{"formula": "YCoTaO5", "sg": "C2/c", "xc": "ML-r2SCAN+U", "mdh* [m₀]": 8.7}
{"formula": "Pd2Au2Al", "sg": "I4/mmm", "xc": "ML-r2SCAN meta-GGA", "reflectivity at the bottom of the spectral dip [%]": 46.4}
{"formula": "GaCuH4C4O7", "sg": "P-1", "xc": "ML-r2SCAN meta-GGA", "elastic constant C33 [GPa]": 60}
{"formula": "Li9Sc7MnAl45VNi", "sg": "I4mm", "xc": "ML-r2SCAN meta-GGA", "ρλ product along the least favorable axis [×10⁻¹⁶ Ω m²]": 61}